Rough figures, taken from calculations and perturbed at random

The F(O)–N(O) center in hafnium oxide [Pca21, #29] was studied in approximate hybrid DFT (HSE06), where its association energy (positive if bound) for (F(O)-N(O))^{2+} formed from F(O)^{+} + N(O)^{+} equals -0.15 eV.